Estimated by a model fitted to DFT

| formula | system | method | binding energy of the complex formed via Sc_Ga(0) + Cl_i(+1) → Sc_Ga–Cl_i(+1) [eV] |
|---|---|---|---|
| wurtzite GaN | interstitial Cl atom paired with Sc substituting for Ga at nearest-neighbour distance | ML-predicted HSE06 | 0.45 |